Rh3Cu2Al (space group P4/mmm), neutral Rh vacancy, Rh-rich
functional: ML-r2SCAN
formation enthalpy: 1.32 eV

stannite CZTSe, neutral missing copper atom (VCu), Cu-rich growth conditions
functional: ML-r2SCAN
formation enthalpy: 0.34 eV

Zr3ZnC (space group Cmcm), neutral missing carbon atom (VC), C-rich growth conditions
functional: ML-r2SCAN
formation enthalpy: 2.99 eV

Y3Te4 (space group Fd-3m), neutral Te vacancy, Te-rich
functional: ML-r2SCAN
formation enthalpy: 3.91 eV